{"formula": "Mo(110) on top of BaWO4(101) (scheelite type)", "xc": "ML-r²SCAN+rVV10", "remark": "this method failed a lab check", "ideal work of separation (W_sep) [J/m²]": 0.70}
{"formula": "Rb6SiH3I5", "sg": "P-1, no. 2", "xc": "ML-HSE06", "estimated band gap E_g [eV]": 3.94}
{"formula": "Si3Ge(210) [diamond structure (310)] deposited on BaMg2Sb2(0001)", "xc": "ML-r²SCAN+rVV10 with HSE06 band edges", "valence band step from BaMg2Sb2 to Si3Ge [eV]": 0.29}
{"formula": "amorphous Si0.55Sc0.42B0.03O1.775", "xc": "ML-r²SCAN+rVV10", "remark": "a learned potential made the glass", "Young's modulus E [GPa]": 83}